crystal, symmetry, system, functional, remark, result
copper barium telluride (Cu2Ba13Te14), "Pm, monoclinic", (001) surface, ML-r²SCAN+rVV10, -, γ_surf 0.46 J/m^2
Au(110)–monolayer PbI2 interface, -, -, ML-r²SCAN+rVV10, -, W_ad (unrelaxed) 0.48 J/m^2
strontium silver scandium selenide (SrAgScSe3), "P2_1/m, monoclinic", "Zr substitutional on Sc (ZrSc), in the growth that favours it most", ML-r²SCAN with HSE06 band edges, further charges may be stable, defect formation enthalpy with the Fermi energy at midgap 0.50 eV
lead platinum oxide (Pb3Pt4O14), "R-3m, rhombohedral", "neutral vacant O site (VO), O-rich", ML-r²SCAN, -, formation energy E_f 1.35 eV